Surrogate-model predictions

[estimated hybrid DFT (HSE06)] monoclinic HfO2 (space group P21/c), Re on Hf's site next to Sr on Hf's site (remark: shallow levels aren't counted): (0/-) acceptor level above the valence band = 3.04 eV